Estimated by a model fitted to DFT

polar orthorhombic HfO2, P_Hf-Li_i pair
functional: ML-estimated HSE06
remark: shallow levels aren't counted
transition level above valence band (+2/0): 4.04 eV